ML-r2SCAN predicts that Nb2FeRuAs2 in Pm has a hole effective mass mp* of 0.92 m_e.
ML-r2SCAN+rVV10 gives tetragonal CaBeAg2Sn2I10 in I-42m a hole effective mass mp* of 1.18 m_e.
ML-r2SCAN, without spin-orbit coupling, averaged at 300 K, over all directions gives Sr3As2Se6 in C2/c an average hole effective mass of 1.45 m_e.
ML-r2SCAN+rVV10 gives Ba2InSbO in P21/m a hole effective mass mp* of 0.49 m_e.
ML-HSE06 with spin-orbit coupling where it matters, averaged at 300 K, over all directions gives C2H3N3S in P21/c an average effective mass of holes with the HSE06 hybrid functional of 5.7 m_e.
ML-HSE06 with spin-orbit coupling where it matters, averaged at 300 K, over all directions predicts that Sb6As8Te21 in P31c has an average effective mass of holes with the HSE06 hybrid functional of 0.263 m_e.
ML-r2SCAN+rVV10 predicts that Rb3ScIn2O6 in P4/nmm has a hole effective mass mp* of 1.69 m_e.
ML-r2SCAN+rVV10 predicts that triclinic C19H13ClI2 in P-1 has a hole effective mass mp* of 5.8 m_e.
ML-r2SCAN+U gives monoclinic Sr2CoGe2O7 in C2/c a hole effective mass mp* of 16.3 m_e.
ML-r2SCAN+U gives orthorhombic Zr2Sc3TiCo6O18 in Pmc2_1 a hole effective mass mp* of 10.4 m_e.
ML-r2SCAN gives monoclinic BaY2Si3O10 in P2_1/m a hole effective mass mp* of 7.5 m_e.
ML-r2SCAN predicts that tetragonal BaY2F8 in P4/mmm has a hole effective mass mp* of 4.0 m_e.
ML-r2SCAN+rVV10 gives C6K6AgClN4O4 in P-1 a hole effective mass mp* of 11.0 m_e.
ML-HSE06 with spin-orbit coupling where it matters, averaged at 300 K, over all directions gives orthorhombic AgScTiS4 in Imma an average effective mass of holes with the HSE06 hybrid functional of 0.47 m_e.
ML-r2SCAN+rVV10 gives monoclinic Mg3Mn3Pb2Cl16 in Pm a hole effective mass mp* of 5.3 m_e.
ML-r2SCAN predicts that cubic La3Al5O12 in Ia-3d has a hole effective mass mp* of 3.4 m_e.
ML-r2SCAN+U predicts that triclinic MnTeO3 in P1 has a hole effective mass mp* of 5.3 m_e.
ML-r2SCAN+rVV10 gives C16H10Zn2O3 in P-1 a hole effective mass mp* of 8.1 m_e.
ML-r2SCAN+rVV10 predicts that Cs2CeCl8 in C2/m has a hole effective mass mp* of 5.4 m_e.
ML-r2SCAN gives La9In5Se21 in R3 a hole effective mass mp* of 1.75 m_e.
ML-r2SCAN+rVV10 predicts that tetragonal Cs6Sr2Pd3I9Br13 in I4/mmm has a hole effective mass mp* of 1.00 m_e.
ML-r2SCAN predicts that Sr3Ge6O9N4 in P3 has a hole effective mass mp* of 10.3 m_e.
ML-r2SCAN predicts that orthorhombic Si4C2ON2 in Pnma has a hole effective mass mp* of 1.09 m_e.
ML-r2SCAN+U gives monoclinic Mn2NbV3O12 in Pm a hole effective mass mp* of 4.3 m_e.